Properties predicted by machine learning for possibly hypothetical materials (not calculations)

Sn₃W(PO₄)₆ (R3); ML-r²SCAN; maximum d33 over all directions 2.3 pC/N
Na₂Nb₃PoTeI₁₃ (P3m1); ML-r2SCAN+rVV10 and r2SCAN; maximum d33 over all directions 8.9 pC/N
LaAl₂Sb₃ (Cc); ML-r2SCAN+rVV10 and r2SCAN; maximum d33 over all directions 7.1 pC/N
CrHfNbO₆ (P4₂nm); ML-r2SCAN+U and HSE06; maximum d33 over all directions 1.7 pC/N
Pr₄NO₃Cl₃ (P6₃mc); ML-r²SCAN; maximum d33 over all directions 4.1 pC/N
BeZnSi2As4 (I-4); ML-r²SCAN; maximum d33 over all directions 1.1 pC/N
NbV₅CdFeO₁₆ (Amm2); ML-r2SCAN+U and HSE06; maximum d33 over all directions 4.8 pC/N
Na₄MoSe₅ (I4); ML-r2SCAN+rVV10 and r2SCAN; maximum d33 over all directions 9.4 pC/N
Cu₉Cd₃SnAs₃S₁₃ (R3); ML-r²SCAN; maximum d33 over all directions 5.1 pC/N
SrY2Se4 (I-42d); ML-r2SCAN+rVV10 and r2SCAN; maximum d33 over all directions 6.1 pC/N
LaMgCoP₂ (P3m1); ML-r²SCAN; maximum d33 over all directions 5.5 pC/N
BiCuMo₂O₈ (P1); ML-r²SCAN; maximum d33 over all directions 24.1 pC/N
K3Gd3SiGe2Se12 (Pm); ML-r2SCAN+rVV10 and r2SCAN; maximum d33 over all directions 14.2 pC/N
CdZnTeS (I212121); ML-r2SCAN+rVV10 and r2SCAN; maximum d33 over all directions 2.3 pC/N
LiYTi₃O₈ (P3m1); ML-r2SCAN+U and HSE06; maximum d33 over all directions 5.4 pC/N
La3Ge6N11 (P4bm); ML-r²SCAN; maximum d33 over all directions 7.5 pC/N
CaNi₃F₈ (Cm); ML-r²SCAN; maximum d33 over all directions 3.9 pC/N
strontium orthogermanate (Pna2₁); ML-r²SCAN; maximum d33 over all directions 2.1 pC/N
Ag₂CdSiSe₂S₂ (Fmm2); ML-r²SCAN; maximum d33 over all directions 7.4 pC/N
NaH2PO4 (Pna21); ML-r²SCAN; maximum d33 over all directions 5.4 pC/N
Sr₄Zr₄O₁₁ (Pm); ML-r²SCAN; maximum d33 over all directions 6.7 pC/N
Cs₄Rb₆Ca₆CdSb₁₀ (I4̄3d); ML-r²SCAN; maximum d33 over all directions 3.2 pC/N
Tl₃MgNbSe₄ (P4̄3m); ML-r²SCAN; maximum d33 over all directions 22.0 pC/N
Ca2WO5 (C2); ML-r²SCAN; maximum d33 over all directions 16.9 pC/N
MgCdSe2 (Pna21); ML-r²SCAN; maximum d33 over all directions 8.2 pC/N
SrSi4O9 (P-6c2); ML-r²SCAN; maximum d33 over all directions 0.0 pC/N
SrBGeH (P3m1); ML-r²SCAN; maximum d33 over all directions 4.5 pC/N
Cu₂MgIn₂S₅ (Cm); ML-r²SCAN; maximum d33 over all directions 4.9 pC/N
CaCdS₂ (P4̄m2); ML-r²SCAN; maximum d33 over all directions 19.9 pC/N
CdMn₇Se₈ (F4̄3m); ML-r²SCAN; maximum d33 over all directions 2.7 pC/N
SeMoO₆ (Amm2); ML-r²SCAN; maximum d33 over all directions 7.5 pC/N
ZrTaVO₆ (P4₂nm); ML-r2SCAN+U and HSE06; maximum d33 over all directions 1.1 pC/N